Predictions of a model fitted to DFT.

We ran an ML model of the study of a defect (r²SCAN+rVV10, against HSE06's band edges) on a S-on-Bi substitution in K₈BeCd₂Bi₄P₂ (R3m, No. 160) (remark: further charges may be stable) and found that its energy of formation of the defect with the Fermi energy at the gap centre, in the growth limit that favours it is 1.10 eV.